Provenance: each value below was estimated by a machine-learned model emulating the named method, and none was calculated or measured. Some random noise has been added.

Property: pair binding energy (neutral charge states, negative if unbound); system: the nearest-neighbour configuration of Cl occupying one Si site and the Fe_Si substitutional defect in silicon; ML-HSE06 value: 2.3 eV.
Modelling a single Ga atom replacing Si immediately neighbouring Ru substituting for Si in SiGe, ordered as zinc blende (the real alloy is random) with ML-HSE06, one finds that the pair dissociation energy (energy needed to split the neutral pair into isolated neutral defects) is about 0.2 eV.
The ML-HSE06 data give the total neutral-cluster binding energy for a complex of one vacancy and three N on adjoining lattice sites in Ge as 4.95 eV.
The pair dissociation energy (energy needed to split the neutral pair into isolated neutral defects) that ML-HSE06 assigns to an extra Pd atom between lattice sites next to an extra Al atom between lattice sites in SiGe, ordered as zinc blende (the real alloy is random) is about 0.9 eV.
Note on an interstitial Mo atom trapped by a complex of one vacancy and four P on adjoining lattice sites in Si (Fd-3m): attachment energy (one extra neutral interstitial joining a neutral cluster, positive if bound) with ML-HSE06 is 1.7 eV.
When a vacancy decorated with one Mg and three B on adjacent substitutional sites in Si (Fd-3m) (remark: all defects neutral) is treated with ML-HSE06, the total binding energy is 3.3 eV.
When germanium with the Ni_Ge substitutional defect sitting right next to Bi occupying one Ge site is treated with ML-HSE06, the pair binding energy (neutral charge states, negative if unbound) is 1.4 eV.
Here the complex binding energy (sum of the two neutral formation energies minus that of the neutral pair) for B occupying one Si site next to Pd substituting for Si in silicon is given by ML-HSE06 as about 0.1 eV.
Modelling SiGe, ordered as zinc blende (the real alloy is random) with one Ru atom in place of a host Ge atom sitting right next to N occupying one Si site with ML-HSE06, one finds that the complex binding energy (sum of the two neutral formation energies minus that of the neutral pair) is 1.7 eV.
The predicted incremental binding energy (separate cluster and interstitial minus the combined complex, all neutral) for a complex of one vacancy and three Sn on adjoining lattice sites in Si after capturing an extra Fe atom between lattice sites, using ML-HSE06, is about 2.2 eV.
